Estimated by a model fitted to DFT

formula	method	remark	work of separation [J/m²]
tetragonal Ti$_5$Se$_4$ (100)/hexagonal Hf$_5$Si$_3$ (10$\bar{1}$0) junction	ML-r2SCAN+rVV10	-	1.82
Pm-3m PrCd(111) on P6222 NbSi2(0001)	ML-r2SCAN+rVV10	-	2.5
cubic Au (111)/cubic Ar (100) junction	ML-r2SCAN+rVV10	this method failed a lab check: work of separation	0.23
Imma BaAg2(011) on Cmcm Zr3AlN(001)	ML-r2SCAN+rVV10	-	1.75
hexagonal TaSi$_2$ (0001)/tetragonal TiAlN$_2$ (001) [rock salt (100)] junction	ML-r2SCAN+rVV10	-	2.94
trigonal IrGe$_4$ (10$\bar{1}$1)/cubic InTe (100) junction	ML-r2SCAN+rVV10	-	0.89
cubic LaZn (111)/cubic KF (100) junction	ML-r2SCAN+rVV10	this method failed a lab check: work of separation	0.44
Li (110) on TiO$_2$ (110) (rutile type)	ML-r2SCAN+rVV10	this method failed a lab check: a work of adhesion's change between two substrates	2.45
P21/c La2Si2O7(001) on Ibam SiSe2(110)	ML-r2SCAN+rVV10	-	0.31
hexagonal V$_2$AlC (0001)/cubic YB$_6$ (111) junction	ML-r2SCAN+rVV10	-	4.38
cubic Ta (110)/orthorhombic CuSe$_2$ (001) junction	ML-r2SCAN+rVV10	-	3.86
tetragonal Ti$_5$Te$_4$ (110)/trigonal Ho$_2$O$_2$Se (01$\bar{1}$1) junction	ML-r2SCAN+rVV10	this method failed a lab check: work of separation	1.16
cubic YbIn (110)/cubic PbSe (110) junction	ML-r2SCAN+rVV10	this method failed a lab check: work of separation	1.23
tetragonal MnAl (001)/orthorhombic SrHfO$_3$ (010) junction	ML-r2SCAN+rVV10	this method failed a lab check: work of separation	1.74
cubic ZrRh$_3$ (100)/trigonal CaCd$_2$Sb$_2$ (0001) junction	ML-r2SCAN+rVV10	this method failed a lab check: work of separation	2.67
orthorhombic ScGe$_2$ (010)/tetragonal BaHCl (001) junction	ML-r2SCAN+rVV10	this method failed a lab check: work of separation	0.43
cubic Cu$_3$Au (100)/rhombohedral NiTiO$_3$ (0001) junction	ML-r2SCAN+rVV10	this method failed a lab check: work of separation	1.54
cubic Ir$_3$Ge$_7$ (100)/cubic ZrRh$_3$ (100) junction	ML-r2SCAN+rVV10	-	4.08
Cu (111) on N-terminated antiperovskite-structured Ti$_3$AlN (111)	ML-r2SCAN+rVV10	this method has passed no lab check, and failed one on pairs that react	2.65
W (110) (Im$\bar{3}$m)/cubic YAg (100) junction	ML-r2SCAN+rVV10	-	3.45
Ca (001) on B-terminated aluminium diboride-structured HfB$_2$ (0001)	ML-r2SCAN+rVV10	this method has passed no lab check, and failed one on pairs that react	3.6
tetragonal VNi$_3$ (101)/rhombohedral RbTmO$_2$ (10$\bar{1}$4) junction	ML-r2SCAN+rVV10	this method failed a lab check: work of separation	2.47
Pd (111) on zircon-structured YVO$_4$ (110)	ML-r2SCAN+rVV10	this method failed a lab check: a work of adhesion's change between two substrates	0.89
cubic Ti$_3$AlN (100)/tetragonal Ba$_2$ZrS$_4$ (001) junction	ML-r2SCAN+rVV10	this method failed a lab check: work of separation	1.33
P6/mmm ThNi2(10-10) on P63/mmc MoTe2(0001)	ML-r2SCAN+rVV10	this method failed a lab check: work of separation	1.41
tetragonal Zr$_2$Ni (110)/cubic TiRe (111) junction	ML-r2SCAN+rVV10	-	5.1
Pm-3m MgAu(110) on P-31c Ti3O(0001)	ML-r2SCAN+rVV10	-	3.05
monoclinic TaSe$_3$ (10$\bar{1}$)/hexagonal YSF (0001) junction	ML-r2SCAN+rVV10	this method failed a lab check: work of separation	0.24
cubic SrPd$_2$ (100)/cubic V (110) junction	ML-r2SCAN+rVV10	-	3.18
cubic FeCo (110)/tetragonal Cr$_5$B$_3$ (001) junction	ML-r2SCAN+rVV10	-	5.64
orthorhombic NiGe (101)/orthorhombic AlInN$_2$ (110) [wurtzite (10-10)] junction	ML-r2SCAN+rVV10	this method failed a lab check: work of separation	1.93
trigonal SrZn$_2$P$_2$ (0001)/cubic CuI (111)B junction	ML-r2SCAN+rVV10	-	0.64